formula, symmetry, method, Pugh's ratio B/G
Se3Sr3Te2O16, Cm, ML-r2SCAN+U, 1.97
CaPtAl, No. 62, ML-DFT (r2SCAN), 2.69
CuAl3As2Te2, P-4m2, ML-DFT (r2SCAN), 1.92
La3Mg4Co4, No. 71, ML-DFT (r2SCAN), 2.32
La2RuRh4B4, P3m1, ML-DFT (r2SCAN), 2.12
LiPd2Be15, No. 166, ML-DFT (r2SCAN), 1.074
RhCuGa4, No. 123, ML-DFT (r2SCAN), 3.98
La2Rh3CuP4, No. 115, ML-DFT (r2SCAN), 2.35
Ag3Si, No. 59, ML-DFT (r2SCAN), 3.47
Sr2CuAgP2, P-6m2, ML-r2SCAN+rVV10, 1.50
Mg2Mn5Cu8Au5, P4/mmm, ML-DFT (r2SCAN), 3.28
Ca3Mg4Ni4, No. 71, ML-DFT (r2SCAN), 2.16
HfZrMnRh, F-43m, ML-DFT (r2SCAN), 2.29
SrCa4Al5Sn, P-6m2, ML-DFT (r2SCAN), 1.59
TiNb2Pt9, No. 123, ML-DFT (r2SCAN), 2.74
LaMgTiO6, No. 163, ML-DFT (r2SCAN), 2.98
HgBrF6, No. 4, ML-r2SCAN+rVV10, 2.84
TlCrV2O7, No. 13, ML-r2SCAN+U, 1.80
GdAl2Pb2Br2Cl10, C2/m, ML-r2SCAN+rVV10, 2.58
Lu6Hf2ScGa9, No. 111, ML-r2SCAN+rVV10, 2.03
Li2GdYF8, No. 82, ML-DFT (r2SCAN), 2.45
Nb3BeC, Cmcm, ML-DFT (r2SCAN), 1.91
CaAg4Ge5Mo6Se22, No. 1, ML-DFT (r2SCAN), 2.11
La4Mg8Mn4Al3Sn2, R-3m, ML-DFT (r2SCAN), 1.39
Ba6IrAg, No. 163, ML-DFT (r2SCAN), 1.84
RaPt3O4, No. 223, ML-DFT (r2SCAN), 2.69
MgAl2Se4, No. 82, ML-r2SCAN+rVV10, 1.93
Rb2Nb6PbCl18, No. 148, ML-r2SCAN+U, 1.75
SrRhGe3, No. 107, ML-DFT (r2SCAN), 2.26
Zr5Al2, C2/m, ML-DFT (r2SCAN), 2.17
K4BeP14, No. 1, ML-DFT (r2SCAN), 1.96
Ta6V2S9, No. 131, ML-DFT (r2SCAN), 1.56